Machine-learning estimates, not calculations

rock-salt MgO, (Ge_Mg–H_i) defect complex by estimated HSE06 (remark: shallow levels aren't counted) => transition level (1−/1+) above E_v 4.93 eV
2H-WSe2, (Mn_i–O_i) defect complex by ML-HSE06 (remark: shallow levels aren't counted) => donor level (0/1+) above E_v 1.1 eV
monoclinic ZrO2 (space group P21/c), Cl on O's site next to interstitial Fe by estimated HSE06 (remark: shallow levels aren't counted) => double donor level (1+/2+) above E_v 3.4 eV
2H-AlN, (As_N–Mn_Al) defect complex by ML-predicted HSE06 (remark: shallow levels aren't counted) => double donor level (1+/2+) above E_v 1.19 eV
theta-Al2O3, (Nb_Al–Na_i) defect complex by surrogate HSE06 (remark: shallow levels aren't counted) => double donor level (1+/2+) above E_v 3.7 eV
h-BN, (Ca_B–Si_B) defect complex by surrogate HSE06 (remark: shallow levels aren't counted) => acceptor level (1−/0) above E_v 4.17 eV
wurtzite BeO, (Lu_Be–Zr_Be) defect complex by ML-HSE06 (remark: shallow levels aren't counted) => double donor level (1+/2+) above E_v 5.38 eV
hexagonal GaN, (As_N–Hf_Ga) defect complex by surrogate HSE06 (remark: shallow levels aren't counted) => double donor level (1+/2+) above E_v 0.04 eV
α-quartz SiO2 (space group P3221), (K_i–O_i) defect complex by surrogate HSE06 (remark: shallow levels aren't counted) => double donor level (1+/2+) above E_v 0 eV
Si-I, (B_Si–Ga_Si) defect complex by estimated HSE06 (remark: shallow levels aren't counted) => acceptor level (1−/0) above E_v 0.21 eV
monoclinic HfO2 (space group P21/c), Zr on Hf's site next to interstitial vanadium (V, which isn't a vacancy) by surrogate HSE06 (remark: shallow levels aren't counted) => acceptor level (1−/0) above E_v 4.85 eV
hexagonal La2O3, (As_O–Mo_La) defect complex by ML-HSE06 (remark: shallow levels aren't counted) => double donor level (1+/2+) above E_v 2.62 eV